A fitted model's guesses (not simulated directly):

Within ML-DFT (r2SCAN), the GaTa–amorphous Al<sub>2</sub>O<sub>3</sub> interface (remark: a learned potential made the glass) is found to have a unrelaxed work of separation of 0.91 J/m².
cubic Cu<sub>3</sub>TaS<sub>4</sub> (110) covered by orthorhombic LaScO<sub>3</sub> (001) was studied in ML-r2SCAN+rVV10 (remark: this method failed a lab check), where its work of separation equals 1.09 J/m².
Nd substituting for Ba in walstromite (BaCa<sub>2</sub>Si<sub>3</sub>O<sub>9</sub>) was studied in ML-hybrid DFT (HSE06) (remark: further charges may be stable; 4f levels left out), where its transition level above valence band (+1/0) equals 5.55 eV.
Within ML-r2SCAN with HSE06 band edges, a native O interstitial in Ta<sub>4</sub>Si<sub>3</sub>SO<sub>18</sub> (P3) (in the growth regime where the defect forms most readily) (remark: further charges may be stable) is found to have a formation energy with Fermi level in mid gap of 1.88 eV.
amorphous Zn<sub>36.5</sub>Li<sub>18</sub>O<sub>45.5</sub> was studied in ML-r2SCAN+rVV10 (remark: a learned potential made the glass), where its density equals 4.68 g/cm³.
HfIrB<sub>4</sub> (Cmmm) was studied in ML-DFT (r2SCAN), where its plasma frequency equals 4.25 eV.
Within ML-DFT (r2SCAN), an amorphous SiO<sub>2</sub>/HfO<sub>2</sub> gate stack with 75% Ag–25% Sc oxide dipole layer (remark: a learned potential made the glass; this method failed a lab check; the HfO2 is largely crystalline) is found to have a threshold shift of -0.853 V.
Within ML-r2SCAN+D4, Ho<sub>4</sub>Nb<sub>4</sub>Se<sub>2</sub>S<sub>3</sub> (Cm) is found to have a bulk modulus of 109 GPa.
In0.5Al0.0625Ga0.4375As/Hg0.125Mg0.875S0.625Te0.375 on InAs(110) was studied in ML-HSE06 + spin-orbit coupling (remark: this method failed a lab check), where its electron barrier from the first layer into the second equals 0.94 eV.
Within ML-hybrid DFT (HSE06), BaTl<sub>4</sub>Ti<sub>4</sub>O<sub>15</sub> (Cmcm) is found to have a formation energy of -2.07 eV/atom.
N substituting for O in Rb<sub>2</sub>O<sub>2</sub> (P-62m) was studied in ML-hybrid DFT (HSE06) (remark: further charges may be stable), where its transition level above valence band (+1/0) equals 0.88 eV.
Within ML-DFT (r2SCAN), the Nb<sub>3</sub>Os–amorphous Al<sub>2</sub>O<sub>3</sub> interface (remark: a learned potential made the glass) is found to have a unrelaxed work of separation of 2.80 J/m².
FeTi<sub>2</sub>TaO<sub>8</sub> (Cmmm) was studied in ML-r2SCAN+U, where its hole mass equals 1.83 m_e.
SnNiGe<sub>2</sub>O<sub>6</sub> (C2/c) was studied in ML-r2SCAN+U (remark: without LO-TO splitting), where its highest zone-center phonon equals 858 cm-1.
Within ML-r2SCAN with HSE06's shift, amorphous Zr<sub>23.8</sub>Hf<sub>10.7</sub>O<sub>58.3</sub>N<sub>7.2</sub> (remark: a learned potential made the glass; this method failed a lab check) is found to have a predicted Tauc gap of 4.00 eV.
Within ML-DFT (r2SCAN), V<sub>3</sub>Te (Cmmm) is found to have a plasma frequency of 3.63 eV.
Mn<sub>2</sub>Al<sub>2</sub>GeTe<sub>5</sub>O<sub>6</sub> (Cc) was studied in ML-r2SCAN+U, where its shear modulus equals 17.7 GPa.
Within ML-DFT (r2SCAN), Mg<sub>2</sub>Pt<sub>2</sub>Ga (C2/c) is found to have a formation energy of -0.78 eV/atom.
Hg<sub>2</sub>Sb<sub>12</sub>H<sub>6</sub>I<sub>3</sub>Br (10-14) (R3m) (from the bulk band edges) was studied in ML-hybrid DFT (HSE06), where its ionization potential equals 5.13 eV.
Within ML-r2SCAN+rVV10, KCrSnSe<sub>4</sub> (Pm) is found to have a predicted band gap of 0.79 eV.
amorphous Ba<sub>32.3</sub>P<sub>10.4</sub>Al<sub>7</sub>O<sub>13.1</sub>N<sub>37.2</sub> was studied in ML-r2SCAN+rVV10 (remark: a learned potential made the glass), where its formation energy equals -1.74 eV/atom.
Within ML-r2SCAN+D3, amorphous antimony-selenium-sulfur (19 at.% Sb, 29 at.% Se and 52 at.% S) (remark: a learned potential made the glass) is found to have a formation energy of -0.02 eV/atom.
Within ML-DFT (r2SCAN), a single V ↔ Sn site swap in VSn<sub>7</sub> (P4/mmm) (charge: 0) is found to have an energy to exchange two nearby atoms of 1.65 eV.
NbVO<sub>5</sub> (P4/n) was studied in ML-DFT (r2SCAN), where its hole mass equals 2.44 m_e.